Q: What does ML-r2SCAN meta-GGA give for the Sn_Ca + Ca_Sn antisite pair in CaSnN2 (space group No. 33) (charge: 0)?
A: The antisite pair formation energy (nearby sites) is 1.5 eV.